Machine-learning estimates, not calculations

tetragonal TiSb2(112) on a monoclinic CaGa4O7(100) substrate by estimated r²SCAN+rVV10 (remark: this method failed a lab check: work of separation) -> ideal work of separation (W_sep) 1.6 J/m2
I4/mcm W2B(001) on Pmc21 AlInN2(100) [wurtzite (11-20)] by estimated r²SCAN+rVV10 (remark: this method failed a lab check: work of separation) -> ideal work of separation (W_sep) 3.7 J/m2
orthorhombic Cu2SnTe3(101) on a hexagonal NbSi2(0001) substrate by estimated r²SCAN+rVV10 -> ideal work of separation (W_sep) 1.8 J/m2
face-centered cubic Pd(100) on an orthorhombic Pt3Ge2(100) substrate by estimated r²SCAN+rVV10 -> ideal work of separation (W_sep) 3.4 J/m2
tetragonal HfH2(101) on a tetragonal Mo2B(101) substrate by estimated r²SCAN+rVV10 -> ideal work of separation (W_sep) 3.5 J/m2
rhombohedral CuGaO2(01-12) on a cubic ZnTe(100) substrate by estimated r²SCAN+rVV10 -> ideal work of separation (W_sep) 0.7 J/m2
ReO3-type UO3(100) on a tetragonal BaSrTi2O6(110) [perovskite (100)] substrate by estimated r²SCAN+rVV10 -> ideal work of separation (W_sep) 1.2 J/m2
I4/mmm In(001) on P63/mcm Y5Ge3(10-10) by estimated r²SCAN+rVV10 -> ideal work of separation (W_sep) 2 J/m2